Cu3 Ga1 Ti1 (Cmcm), pair of Cu_Ti and Ti_Cu antisite defects, charge: 0 by ML-r²SCAN → energy to exchange two nearby atoms 1.03 eV